Estimated by a model fitted to DFT

- monoclinic HfO2 (P21/c), complex of a B atom occupying a Hf site and a C interstitial: ML-HSE06 reaction energy gain for B_Hf(-2) + C_i(-2) → B_Hf–C_i(-4) 1.09 eV